tetragonal O3PbSi (space group P4mm, #99); ML-HSE06 with spin-orbit coupling where it matters, over all directions; mean electron mass 0.39 m_e
tetragonal BaSe2Zn (space group I-42d, #122), Ce-on-Ba substitution (CeBa); ML-HSE06 (remark: further charges may be stable); transition level above valence band (0/-1) 2.41 eV
monoclinic AgScSe3Sr (space group P21/m, #11); ML-GW (G0W0@r²SCAN); estimated band gap 1.70 eV
a-SiTiO$_{x}$N$_{y}$ (Si:Ti = 89:11, O:N = 91:9); an ML model of a learned potential; density 2.35 g/cm³
cubic Na23Nb7PuSe31 (space group P-43m, #215), Nb antisite on the Se site (NbSe); ML-HSE06 (remark: further charges may be stable); transition level above valence band (0/-1) 1.84 eV
monoclinic Ni2O8Sn3 (space group C2/c, #15), 300 K; ML-r²SCAN+U; isotopically pure lattice thermal conductivity 11.9 W/(m K)
SrPbZnWO6 (space group I-4), (123) surface; ML-r²SCAN; ionization energy 6.20 eV
largely disordered Ru3Pb on amorphous Al2O3, with 2 interfacial O atoms per nm²; ML-r²SCAN (remark: a learned potential made the glass; this method failed a lab check); effective work function 4.90 eV
Ba4BeSi2N6 (space group Fddd), Be vacancy; ML-HSE06 (remark: further charges may be stable); transition level above valence band (0/-1) 0.94 eV
Ag (001)/Al2SiO5 (001) interface; ML-r²SCAN+rVV10 (remark: this method failed a lab check); work of separation 0.72 J/m²
K0.5Ag0.5NbO3/CaTiO3 on SrZr0.5Sn0.5O3(001); an ML model of a dielectric-dependent hybrid + spin-orbit coupling (remark: this method failed a lab check); electron barrier from the first layer into the second 0.61 eV
cubic Al18Mo2Sc3 (space group Fd-3m, #227), neutral Mo vacancy (VMo), at the Mo-rich extreme; ML-r²SCAN; defect formation energy 2.26 eV
orthorhombic O12Te3WY2 (space group Pnma, #62), neutral W vacancy (VW), at the W-rich extreme; ML-r²SCAN+rVV10; defect formation energy 12.49 eV
orthorhombic C7H14Cl2O3 (space group Pmn21, #31); ML-r²SCAN+rVV10; mean electron mass 4.8 m_e
GaTi4SbO12 (space group Immm); ML-PBEsol+U; static permittivity 88
interface of β-(Al0.375Ga0.625)2O3 with β-Al0.25In0.5Ga1.25O3 grown on β-Al1.25In0.5Ga0.25O3(−201); an ML model of a dielectric-dependent hybrid + spin-orbit coupling (remark: this method failed a lab check); hole barrier from the first layer into the second -0.42 eV
orthorhombic BiCsTe3Zn (110) surface (space group Cmcm, #63); ML-r²SCAN+rVV10; ionization energy 4.18 eV
Sn3Bi7O20 (space group Cc); ML-r²SCAN; energy of formation -1.30 eV/atom
Zr (0001) contact to monolayer PbI2; ML-r²SCAN+rVV10 with HSE06 band edges (remark: this method failed a lab check); electron barrier 1.22 eV
orthorhombic CoFeNiO4 (001) surface (space group Imma, #74); ML-r²SCAN+U+rVV10; surface energy 1.90 J/m2
monoclinic FeHfNbO8Pt (space group C2/c, #15); ML-r²SCAN+U (remark: without LO-TO splitting); top optical phonon 788 cm-1
triclinic As3Be6P (space group P-1, #2); ML-r²SCAN+rVV10 (remark: without LO-TO splitting); top optical phonon 619 cm-1
ZrMo2O8 (20-1) [C2/c]/CaF2 (111) [Fm-3m] heterojunction; ML-r²SCAN+rVV10 with HSE06 band edges; valence offset (film less substrate) 1.64 eV
TiIr3 on AlN (0001); ML-r²SCAN with HSE06 band edges (remark: this method failed a lab check); electron barrier 3.18 eV